Predictions of a model fitted to DFT for known or invented materials.

ML-r²SCAN+rVV10 predicts that ZrNCl monolayer contacted by In (001) has a work of separation without relaxation of 0.29 J/m².
ML-r²SCAN+rVV10 gives non-crystalline P₅₅H₄₅ (at.%, ρ = 2.322 g/cm³) (remark: a learned potential made the glass) a Young's modulus of 88 GPa.
ML-HSE06+SOC gives an AlAs₁₋ₓPₓ (x = 0.125)/ZnₓCd₁₋ₓSe (x = 0.875) heterostructure, strained to ZnSe₀.₉₃₇₅Te₀.₀₆₂₅ (110) (remark: this method failed a lab check) a VBO (AlAs₀.₈₇₅P₀.₁₂₅ − Zn₀.₈₇₅Cd₀.₁₂₅Se) of 0.45 eV.
ML-HSE gives TiMn₃AlV₃O₁₄ (space group P1̄, No. 2) a high-frequency dielectric constant ε_∞ of 4.41.
ML-GGA-PBEsol predicts that GaGe₄N₃ (space group P6₃/mmc, No. 194) has a modulus of rigidity (G) of 62 GPa.
ML-r²SCAN with HSE06 band edges gives the sulfur self-interstitial (Sᵢ) in RbTlS₂ (space group I4/mcm, No. 140) (defect formation energy minimized over growth conditions) (remark: further charges may be stable) a defect formation energy with E_F halfway between the VBM and CBM of 1.02 eV.
ML-r²SCAN gives an Al₃W/a-SiO₂ stack (remark: a learned potential made the glass) an ideal work of separation with unrelaxed surfaces of 0.67 J/m².
ML-r²SCAN+rVV10 with HSE06 band edges predicts that Al (001) on rock salt-structured KBr (110) has an electron barrier height of 2.43 eV.
an ML model of a learned potential gives non-crystalline La₀.₅₆Si₀.₄₄O₁.₅₉₄N₀.₀₈₄ a mass density ρ_m of 4.89 g/cc.
ML-r²SCAN+U gives SrMg₄Al₂NiO₉ (space group Imma, No. 74) an electron effective mass of 3.2 m_e.
ML-HSE gives MgMnWO₆ (space group P4₂nm, No. 102) an estimated bandgap of 2.37 eV.
an ML model of a dielectric-dependent hybrid+SOC predicts that a KₓAg₁₋ₓNbO₃ (x = 0.5)/YScO₃ heterostructure, strained to BaSn₀.₇₅Ge₀.₂₅O₃ (001) (remark: this method failed a lab check) has a VBO (K₀.₅Ag₀.₅NbO₃ − YScO₃) of 0.36 eV.